# A fitted model's guesses for real and hypothetical materials (not simulated directly)

Ni₄CoTaO₈ [Cmmm, #65], temp. 300 K by ML-r2SCAN+U => lattice thermal diffusivity 5.3 mm²/s
MgAl₂SnGeTe₄ [P4̄m2, #115] by ML-r2SCAN+rVV10 and PBEsol+U => highest figure of merit for piezoelectric energy harvesting 0.09 GPa
Co₅RhPt₂ [I4/mmm, #139] by ML-r2SCAN meta-GGA => visible transmittance T_vis at a film thickness of 10 nm 18.0 %
Na₁₀B₁₄O₂₅Cl₂ [F23, #196] by ML-r2SCAN meta-GGA => T_Debye 653 K
YMg₃B [Pm3̄m, #221] by ML-r2SCAN meta-GGA => real part ε_1 of the complex permittivity for 633 nm light -7.1
MgNiSn₄ [P6̄m2, #187] by ML-r2SCAN meta-GGA => average interband contribution to Im(ε) in the 800–2500 nm range 62.0
BVSi₂O₈ [I4̄m2, #119] by ML-r2SCAN + spin-orbit coupling => r2SCAN band gap with spin-orbit coupling 1.98 eV
AgGaSn [F4̄3m, #216] by ML-r2SCAN meta-GGA => 450 nm reflectance 78.6 %
La₅Sn₂Si [Pbam, #55] by ML-r2SCAN meta-GGA => longitudinal sound velocity v_L 3.66 km/s
PdY5Te8 [F-43m] by ML-r2SCAN meta-GGA => binding energy per atom relative to free atoms (SOC included) 4.36 eV/atom
ZrMn₆Si₆ [Imm2, #44] by ML-r2SCAN meta-GGA => lateral contraction ratio ν 0.195
MnCr₆Sn₄O₁₉ [P2₁/m, #11] by ML-r2SCAN+U shifted to the HSE06 gap => ideal solar cell efficiency for a 0.5 μm thick absorber with direct absorption only 4.9 %